Estimates, from a fitted model

Table. ML-estimated high-frequency dielectric constant.
Li0.15Ag0.85F 3.0
NdYbO<sub>3</sub> 4.1
YbFeF<sub>6</sub> 2.3
Ba<sub>2</sub>Rb<sub>2</sub>TaO<sub>7</sub> 3.3
triclinic IBr<sub>3</sub> (space group P-1) 5.4
KB<sub>3</sub>F<sub>10</sub> 1.7
Pb<sub>1.83</sub>Fe<sub>0.11</sub>Nb<sub>1.89</sub>O<sub>6.39</sub> 5.7
CsBeCl<sub>3</sub> 2.5
Br3Lu 3.4
BaSm<sub>2</sub>Rh<sub>2</sub>O<sub>7</sub> 5.9
Ca2MgP2 6.7
Ca<sub>5</sub>Mg<sub>6</sub>ZnSb<sub>8</sub> 10
rhombohedral TlBrO<sub>3</sub> (space group R3m) 3.9
Hf0.55Y0.45O1.9 4.1
Hg<sub>0.06</sub>Pb<sub>0.94</sub>I<sub>2</sub> 7.1
NF3 1.8
AgH 7.6
Ce<sub>2</sub>FeSe<sub>4</sub> 9
MnLa<sub>2</sub>ZnO<sub>6</sub> 5.4
TeCr2S6 10
HfZr<sub>2</sub>Se<sub>6</sub> 10
MgFe<sub>2</sub>Te<sub>4</sub> 13
SrAg<sub>2</sub>SnS<sub>4</sub> 6.1
C<sub>0.5</sub>Ge<sub>0.5</sub>O<sub>2</sub> 2.6
Mg<sub>5</sub>Al<sub>4</sub>Se<sub>3</sub>S<sub>8</sub> 5.0
NaCd<sub>4</sub>Sb<sub>3</sub> 16
In<sub>4</sub>PdSe<sub>8</sub> 7.9
Sc<sub>4</sub>Zr<sub>3</sub>Zn<sub>3</sub>As<sub>2</sub>O<sub>18</sub> 3.9
Fe<sub>2</sub>W<sub>3</sub>O<sub>8</sub> 5.7
Rb2NaErIn2Te6 6.1
FeBi<sub>5</sub>O<sub>9</sub> 6.1
AgTbO<sub>2</sub> 4.5